Machine-learning estimates:

(0 1 1)-oriented RuBa$_2$C$_2$ surface (Pnma, no. 62)
functional: ML-PBEsol
WF: 1.8 eV

MgAuCo (Imma)
functional: ML-r²SCAN
plasma frequency: 4.6 eV

Ba2Sc2S5 (Pnma)
functional: ML-r²SCAN
estimated band gap E$_g$: 2.0 eV

Cd$_2$Cu$_2$O$_5$ (I4$_1$/amd, no. 141)
functional: ML-r²SCAN
compression modulus: 101 GPa

(0001)-oriented Tc$_2$Tb surface (P6$_3$/mmc, no. 194)
functional: ML-r²SCAN
WF: 2.6 eV

Cs2RbIr2NbV2O12 (C2/c), temperature: 300
functional: ML-r²SCAN
κ$_L$ (avg., isotopically pure, 300 K, r2SCAN-BTE): 2.0 W/mK

Cd$_5$Tl$_2$Te$_7$Se (P$\bar{1}$, no. 2), neutral vacant tellurium site (VTe), at the Te-rich extreme
functional: ML-r²SCAN+rVV10
formation enthalpy: 1.6 eV

Rh$_2$V$_3$Al$_3$Sc$_4$ (F$\bar{4}$3m, no. 216)
functional: ML-r²SCAN
estimated band gap E$_g$: 0.0 eV

C$_8$H$_{13}$ClN$_2$O$_4$Zr (P2$_1$/m, no. 11)
functional: ML-r²SCAN+rVV10
effective mass of electrons: 9 mₑ

amorphous SiO$_2$/HfO$_2$ stack with an oxide layer whose cations are 75% barium and 25% germanium
functional: ML-r²SCAN
remark: a learned potential made the glass; this method failed a lab check; the HfO2 is largely crystalline
shift in threshold voltage: -1.13 V

amorphous iron-silicon-boron (44 at.% Fe, 34 at.% Si and 22 at.% B)
functional: ML-r²SCAN
remark: a learned potential made the glass
gravimetric density: 5.9 g/cm³

junction between Al$_x$Ga$_{1-x}$Sb (x = 0.5625) and Hg$_{0.375}$Mg$_{0.625}$S$_{0.4375}$Te$_{0.5625}$, strained to InP (001)
functional: ML-HSE06 with spin–orbit coupling
remark: this method failed a lab check
ΔE$_v$ (Al$_{0.5625}$Ga$_{0.4375}$Sb relative to Hg$_{0.375}$Mg$_{0.625}$S$_{0.4375}$Te$_{0.5625}$): 1.1 eV

amorphous Fe69Ti31 oxide
functional: ML-r²SCAN with HSE06's shift
remark: a learned potential made the glass; this method failed a lab check
estimated E$_{Tauc}$: 3.9 eV

Pt2Te3 on β-Ga2O3(001)
functional: ML-r²SCAN with HSE06 band edges
remark: this method failed a lab check
Φ$_{Bn}$: 1.2 eV

InCa$_3$P$_3$ (Pnma, no. 62)
functional: ML-r²SCAN+rVV10
effective mass of a hole (m*$_h$): 0.6 mₑ

β-Al0.25In0.5Ga1.25O3/β-In0.5Ga1.5O3 on β-Al0.75In0.5Ga0.75O3(010)
functional: an ML model of a dielectric-dependent hybrid with spin–orbit coupling
remark: this method failed a lab check
ΔE$_v$ (β-Al$_{0.25}$In$_{0.5}$Ga$_{1.25}$O$_3$ relative to β-In$_{0.5}$Ga$_{1.5}$O$_3$): 0.1 eV